Estimated by a model fitted to DFT

Fd-3m YNi2(111) on F-43m ZrCoBi(100) / surrogate r2SCAN+rVV10 (remark: this method failed a lab check: work of separation) / work of separation 2.63 J/m²
R-3m Ca2PI(10-14) on Fddd BaAu2P4(001) / surrogate r2SCAN+rVV10 / work of separation 0.95 J/m²
P63/mmc PdTe(10-10) on I-42d ZnSnP2(110) / surrogate r2SCAN+rVV10 (remark: this method failed a lab check: work of separation) / work of separation 1.07 J/m²
CoSn (10-10) (P6/mmm) grown on SeO2 (100) (P42/mbc) / surrogate r2SCAN+rVV10 (remark: this method failed a lab check: work of separation) / work of separation 1.43 J/m²
ThNi2 (10-10) (P6/mmm) grown on NbB (111) (Cmcm) / surrogate r2SCAN+rVV10 / work of separation 5.02 J/m²
Pt (110) (Fm-3m) grown on ScSe (100) (Fm-3m) / surrogate r2SCAN+rVV10 / work of separation 3.25 J/m²
Au (111) (Fm-3m) grown on NbN (100) (Fm-3m) / surrogate r2SCAN+rVV10 / work of separation 1.88 J/m²
Er (0001) (P63/mmc) grown on KPrO2 (0001) (R-3m) / surrogate r2SCAN+rVV10 (remark: this method failed a lab check: work of separation) / work of separation 0.35 J/m²
I4/mmm In(101) on P4/nmm NdSF(001) / surrogate r2SCAN+rVV10 (remark: this method failed a lab check: work of separation) / work of separation 0.56 J/m²
CuAl2 (110) (I4/mcm) grown on Pd3B (010) (Pnma) / surrogate r2SCAN+rVV10 / work of separation 3.6 J/m²
Pmmn CuTe(001) on Fm-3m ErAs(100) / surrogate r2SCAN+rVV10 / work of separation 0.52 J/m²
Co (0001)–andalusite-structured Al2SiO5 (101) interface / surrogate r2SCAN+rVV10 (remark: this method failed a lab check: a work of adhesion's change between two substrates) / work of separation 0.98 J/m²
Nb (110) (Im-3m) grown on YCuO2 (10-10) (P63/mmc) / surrogate r2SCAN+rVV10 (remark: this method failed a lab check: work of separation) / work of separation 2.19 J/m²
Sr (111)–rock salt-structured NbC (110) interface / surrogate r2SCAN+rVV10 (remark: this method has passed no lab check, and failed one on pairs that react) / work of separation 2.45 J/m²
Ca (111)–N-terminated TaN (11−21) (ε-TaN type) interface / surrogate r2SCAN+rVV10 (remark: this method has passed no lab check, and failed one on pairs that react) / work of separation 2.64 J/m²
HoMg (100) (Pm-3m) grown on V3Sb (100) (Pm-3n) / surrogate r2SCAN+rVV10 / work of separation 2.83 J/m²